These calculated values have been blurred a little, so none is exact

theta-Al2O3 in C2/m, Hf on Al's site next to a vacancy of Al / approximate HSE06 hybrid DFT / complex binding energy ((Hf(Al)-V(Al))× formed from Hf(Al)• + V(Al)′, energy released on pairing): 0.72 eV
monoclinic HfO2, nitrogen-nitrogen pair (N(O)–N(O)) / approximate HSE06 hybrid DFT / (1+/2-) transition level above the valence band: 2.62 eV
beta-Si3N4 in P63/m, Si on N's site next to Ti on Si's site / approximate HSE06 hybrid DFT / complex binding energy ((Si(N)-Ti(Si))• formed from Si(N)• + Ti(Si)×, energy released on pairing): 0.1 eV
4H-SiC, gallium-vacancy pair (Ga(Si)–V(C)) / approximate HSE06 hybrid DFT / complex binding energy (Fermi energy at the valence band edge, energy released on pairing): 1.89 eV
α-quartz SiO2 in P3221, C on Si's site next to Mg on Si's site / approximate HSE06 hybrid DFT (remark: C_Si–Mg_Si(+2) can rearrange into a lower defect; the host may rearrange around C_Si–Mg_Si(+2); C_Si–Mg_Si can rearrange into a lower defect; the host may rearrange around Mg_Si(+1); a lower state of Mg_Si(+1) may be missing) / complex binding energy ((C(Si)-Mg(Si))•• formed from C(Si)• + Mg(Si)•, energy released on pairing): 1.29 eV
zinc blende CdTe, chlorine-vacancy pair (Cl(Te)–V(Cd)) / approximate HSE06 hybrid DFT / complex binding energy (neutral pair from neutral constituents, energy released on pairing): 1.65 eV
HfZrO4 in Pc, strontium-hydrogen pair (Sr(Hf)–H(i)), modeled as an ordered alloy / approximate HSE06 hybrid DFT (remark: the host may rearrange around Sr_Hf–H_i(+1)) / (1+/1-) transition level above the valence band: 0.97 eV
h-BN in P63/mmc, Be on B's site next to Be on B's site / approximate HSE06 hybrid DFT / (0/1-) acceptor level above the valence band: 0.53 eV
rutile GeO2, arsenic-gallium pair (As(Ge)–Ga(Ge)) / approximate HSE06 hybrid DFT / complex binding energy (neutral pair from neutral constituents, energy released on pairing): 4.05 eV
monoclinic Ga2O3, germanium-indium pair (Ge(Ga)–In(Ga)) / approximate HSE06 hybrid DFT / complex binding energy (neutral pair from neutral constituents, energy released on pairing): -0.27 eV
Ge-I, sulfur-vacancy pair (S(Ge)–V(Ge)) / approximate HSE06 hybrid DFT / complex binding energy ((S(Ge)-V(Ge))′′ formed from S(Ge)× + V(Ge)′′, energy released on pairing): 2.07 eV
c-Si, gallium-indium pair (Ga(Si)–In(Si)) / approximate HSE06 hybrid DFT / complex binding energy (Fermi energy at the valence band edge, energy released on pairing): 1.17 eV
hexagonal La2O3 in P-3m1, silicon-strontium pair (Si(La)–Sr(La)) / approximate HSE06 hybrid DFT / complex binding energy ((Si(La)-Sr(La))× formed from Si(La)• + Sr(La)′, energy released on pairing): 0.51 eV
hexagonal GaN, sulfur-vacancy pair (S(N)–V(Ga)) / approximate HSE06 hybrid DFT (remark: S_N–v_Ga can rearrange into a lower defect) / (1+/0) donor level above the valence band: 1.38 eV
InGaZnO4 in P2/m, tungsten-oxygen pair (W(In)–O(i)), modeled as an ordered alloy / approximate HSE06 hybrid DFT / complex binding energy ((W(In)-O(i))• formed from W(In)• + O(i)×, energy released on pairing): 2.37 eV
C in Fd-3m, sulfur-hydrogen pair (S(C)–H(i)) / approximate HSE06 hybrid DFT / (0/1-) acceptor level above the valence band: 5.47 eV
monoclinic ZrO2, chlorine-germanium pair (Cl(O)–Ge(Zr)) / approximate HSE06 hybrid DFT / complex binding energy (Fermi energy at the conduction band edge, energy released on pairing): 0.55 eV
wurtzite AlN, magnesium-magnesium pair (Mg(Al)–Mg(Al)) / approximate HSE06 hybrid DFT / complex binding energy ((Mg(Al)-Mg(Al))′′ formed from Mg(Al)′ + Mg(Al)′, energy released on pairing): -0.75 eV
2H-MoS2, oxygen-tungsten pair (O(S)–W(Mo)) / approximate HSE06 hybrid DFT / complex binding energy (neutral pair from neutral constituents, energy released on pairing): -0.04 eV
cubic GaAs, sulfur-selenium pair (S(As)–Se(As)) / approximate HSE06 hybrid DFT (remark: the host may rearrange around S_As–Se_As(0)) / complex binding energy (neutral pair from neutral constituents, energy released on pairing): 0.03 eV
2H-WSe2 in P63/mmc, niobium-hydrogen pair (Nb(W)–H(i)) / approximate HSE06 hybrid DFT / complex binding energy ((Nb(W)-H(i))× formed from Nb(W)′ + H(i)•, energy released on pairing): 0.42 eV
cubic Sc2O3, aluminum-vacancy pair (Al(Sc)–V(O)) / approximate HSE06 hybrid DFT / complex binding energy (neutral pair from neutral constituents, energy released on pairing): 0.18 eV
tetragonal SrTiO3 in I4/mcm, vacancy-assisted diffusion of substitutional carbon on oxygen sites, charge state 0 / approximate r2SCAN meta-GGA / E_mig for 3D diffusion: 2.18 eV
ZB InP, phosphorus-phosphorus pair (P(In)–P(In)) / approximate HSE06 hybrid DFT / complex binding energy ((P(In)-P(In))′′ formed from P(In)× + P(In)× + 2 e⁻, energy released on pairing): 1.47 eV